CdZnGe2P4 [I-4], Al on Zn's site by ML-HSE06 (remark: further charges may be stable) → trap level Et − Ev (0/+) 1.84 eV